Estimates for ideal, clean interfaces

Within surrogate r2SCAN+rVV10, a CoPt (100)/ZnGeP2 (110) junction (remark: this method failed a lab check: work of separation) is found to have a work of separation of 2.94 J/m².